Calculated results with some random noise added

When a complex of a Nb atom occupying a Hf lattice site and an O self-interstitial (Nb_Hf–Oᵢ) in baddeleyite-type HfO₂ is calculated with approximate HSE06 (remark: Nb_Hf–O_i(+1) is lower with its parts further apart), the transition level (-/+) above E_v is 2.24 eV.